Machine-learning estimates, not calculations

With estimated r2SCAN+rVV10, we obtain for a SrPd2(100)/SrGa4(112) junction a work of separation per unit area of 2.15 J/m2.